| Crystal | Space group | Case | Functional | IP [eV] |
|---|---|---|---|---|
| Ca2OSe | Pnma | (210) facet | ML-r²SCAN+rVV10 | 4.5 |
| K3N2Na3O8 | Pbcn | (110) facet | ML-r2SCAN | 3.7 |
| CrHf7Zr8O32 | I-42m | (102) surface | ML-r2SCAN | 5.9 |
| BiAs2S4 | P4/nnc | (100) surface | ML-r²SCAN+rVV10 | 5.7 |
| S7Sr4W3 | Fm-3m | (100) facet | ML-r2SCAN | 3.4 |
| RbScTe2 | P63/mmc | (0001) facet | ML-r²SCAN+rVV10 | 1.5 |
| BaLa6O20V4 | P-1 | (001) facet | ML-r2SCAN | 5.7 |
| I2Si | P63/m | (0001) facet | ML-r²SCAN+rVV10 | 5.5 |
| Ca11As4Se5 | P-1 | (110) surface | ML-r2SCAN | 3.7 |
| CoMg3Se4 | Pnma | (100) facet | ML-r2SCAN | 5.8 |
| Cu3O4Tl2 | R-3m | (0001) facet | ML-r²SCAN+U+rVV10 | 4.6 |
| Fe5O8 | P43212 | (101) facet | ML-r2SCAN | 5.7 |
| GaN | P63mc | (11-23) facet | ML-r²SCAN+rVV10 | 5.8 |
| Cu3Ge2O9Ti | P-62m | (0001) facet | ML-r²SCAN+U+rVV10 | 7.3 |
| Fe2RbS3 | Cmcm | (011) facet | ML-r2SCAN | 4.8 |
| HgSe3Zn2 | P42/mnm | (210) facet | ML-r2SCAN | 5.8 |